Estimates, from a fitted model

# ML-estimated atomic volume [Å³]; ML-estimated highest phonon frequency [meV]
Sr7H16I3NO2Pb (Cc): 17.48 278
MgSb4: 29.8 26.0
LiNaO: 11.00 57.7
Ag0.9Pt0.1 (Fm-3m): 16.72 21.7
Ru2SrGe2: 19.16 34.7
CoNbSr2O6: 12.08 103
Zn2Cu5Cl14 (C2/c): 22.7 46.8
Sr3Eu2Sb4S16: 24.9 49.2
YbCsBr3: 37.3 20.0
Ag9Al7Dy3Na3O21: 13.45 96.7
Nb3InGa4N10: 12.08 106
SrY2Se4: 27.3 26.9
Rb6BSb3: 40.7 78.7
CrBa2SO6: 14.62 130
TiSe8W2Cl14O2: 26.2 99.3
Ni19Zn6Lu5: 13.75 37.5